Approximate values from a learned model for possibly hypothetical materials

Task: estimate the ML-r2SCAN+rVV10 result for TiWSO8 (C2/m).
Answer: shear modulus 40.2 GPa